Surrogate-model predictions

ML-predicted r²SCAN+rVV10 gives bcc Mo(100) on a tetragonal Ta<sub>4</sub>N<sub>5</sub>(001) substrate a work of interfacial separation of 5.5 J m-2. ML-predicted r²SCAN+rVV10 gives monoclinic TaSe<sub>3</sub>(001) on a SiO<sub>2</sub>(100) [P4<sub>1</sub>2<sub>1</sub>2] substrate (remark: this method failed a lab check: work of separation) a work of interfacial separation of 1.2 J m-2. ML-predicted r²SCAN+rVV10 predicts that marcasite-type CuSe<sub>2</sub>(001) on a MAX-phase Ti<sub>2</sub>GaN(0001) substrate has a work of interfacial separation of 4.2 J m-2. ML-predicted r²SCAN+rVV10 gives cubic CoAl(100) on a tetragonal BaTe<sub>3</sub>(001) substrate (remark: this method failed a lab check: work of separation) a work of interfacial separation of 2.8 J m-2. ML-predicted r²SCAN+rVV10 gives I41/amd YSi2(103) on Fm-3m NaCl(100) (remark: this method failed a lab check: work of separation) a work of interfacial separation of 0.3 J m-2. ML-predicted r²SCAN+rVV10 predicts that trigonal Ag<sub>2</sub>F(01-11) on a tetragonal Ta<sub>2</sub>Si(101) substrate has a work of interfacial separation of 2.5 J m-2. ML-predicted r²SCAN+rVV10 predicts that hexagonal Ru(10-10) on a tetragonal Sr<sub>2</sub>TiO<sub>4</sub>(001) substrate (remark: this method failed a lab check: work of separation) has a work of interfacial separation of 1.3 J m-2. ML-predicted r²SCAN+rVV10 predicts that monoclinic SrGa<sub>4</sub>O<sub>7</sub>(110) on a rhombohedral Al<sub>4</sub>C<sub>3</sub>(0001) substrate has a work of interfacial separation of 1.5 J m-2. ML-predicted r²SCAN+rVV10 predicts that Pnma Sr2Si(001) on I-42m Cu2CdSnS4(001) has a work of interfacial separation of 1.4 J m-2. ML-predicted r²SCAN+rVV10 predicts that orthorhombic perovskite-type LaGaO<sub>3</sub>(100) covered by Ce(001) (remark: this method failed a lab check: a work of adhesion's change between two substrates) has a work of separation (WoS) of 2.7 J m-2. ML-predicted r²SCAN+rVV10 predicts that hexagonal NbN(10-11) on a hexagonal Zr<sub>5</sub>Si<sub>3</sub>(10-10) substrate has a work of interfacial separation of 3.5 J m-2. ML-predicted r²SCAN+rVV10 predicts that hexagonal Ru(0001) on a pyrite-type PdSb<sub>2</sub>(111) substrate has a work of interfacial separation of 2.9 J m-2. ML-predicted r²SCAN+rVV10 gives tetragonal ZrSiSe(001) on a tetragonal Pd<sub>4</sub>S(110) substrate a work of interfacial separation of 1.5 J m-2. ML-predicted r²SCAN+rVV10 gives Fd-3m Pd13Te3(111) on P-3m1 TiS2(0001) (remark: this method failed a lab check: work of separation) a work of interfacial separation of 1.5 J m-2. ML-predicted r²SCAN+rVV10 predicts that orthorhombic PtSi(101) on a tetragonal Nb<sub>5</sub>Se<sub>4</sub>(110) substrate has a work of interfacial separation of 1.5 J m-2. ML-predicted r²SCAN+rVV10 predicts that rhombohedral RbLuS<sub>2</sub>(0001) on an anti-Ruddlesden–Popper Ca<sub>4</sub>Bi<sub>2</sub>O(001) substrate has a work of interfacial separation of 0.2 J m-2. ML-predicted r²SCAN+rVV10 gives cubic TbHg(110) on a hexagonal AlB<sub>2</sub>(10-11) substrate a work of interfacial separation of 2.4 J m-2. ML-predicted r²SCAN+rVV10 predicts that hexagonal Ho(0001) on a hexagonal LaCu<sub>2</sub>(10-11) substrate has a work of interfacial separation of 2.4 J m-2. ML-predicted r²SCAN+rVV10 gives tetragonal SrNb<sub>4</sub>O<sub>6</sub>(001) on a monoclinic BiSe<sub>2</sub>(100) substrate (remark: this method failed a lab check: work of separation) a work of interfacial separation of 1.4 J m-2. ML-predicted r²SCAN+rVV10 gives cubic HfB<sub>12</sub>(100) on an orthorhombic HfSi<sub>2</sub>(010) substrate a work of interfacial separation of 4.4 J m-2. ML-predicted r²SCAN+rVV10 predicts that P6/mmm LaCu2(10-10) on P63/mmc V2AlC(10-10) has a work of interfacial separation of 2.2 J m-2. ML-predicted r²SCAN+rVV10 predicts that trigonal Sm<sub>2</sub>O<sub>2</sub>S(0001) on a tetragonal CaO<sub>2</sub>(001) substrate has a work of interfacial separation of 0.9 J m-2. ML-predicted r²SCAN+rVV10 gives Pm-3m BaNbO3(110) on I-4 Zr3Te(101) a work of interfacial separation of 1.6 J m-2. ML-predicted r²SCAN+rVV10 predicts that tetragonal W<sub>2</sub>B(001) on a cubic SrPd<sub>2</sub>(100) substrate has a work of interfacial separation of 3.6 J m-2.